# Estimates from a network trained on simulations for known or invented materials

| formula | functional | remark | interface separation energy [J/m^2] |
|---|---|---|---|
| CoPt (001) on a CdBr2 (0001) [4H polytype] substrate | ML-r²SCAN+rVV10 | this method failed a lab check | 0.53 |
| Fd-3m PrPt2(111) on P63/mmc BN(0001) | ML-r²SCAN+rVV10 | this method failed a lab check | 0.59 |
| ZnPdF6 (01-12) on a LaNbO4 (010) substrate | ML-r²SCAN+rVV10 | this method failed a lab check | 0.79 |
| MgGeAs2 (001) on an AgAlTe2 (101) substrate, lattice match 2 | ML-r²SCAN+rVV10 | this method failed a lab check | 0.86 |